AlCa3As3 (space group Pnma, No. 62), H in an interstitial position | ML-HSE06 (remark: further charges may be stable) | transition level above valence band (+1/0): 0.7 eV
InGaN2 (space group I-42d), Mn on Ga's site | ML-r2SCAN with HSE06 band edges (remark: further charges may be stable) | transition level above valence band (+1/0): 1.1 eV
YAcW2N6 (space group C2/c), interstitial N | ML-HSE06 (remark: further charges may be stable) | transition level above valence band (+1/0): 1.4 eV
Zn4CdSe4S (space group Imm2, No. 44), substitutional Li impurity at the Zn site | ML-r2SCAN with HSE06 band edges (remark: further charges may be stable) | transition level above valence band (+1/0): 0.0 eV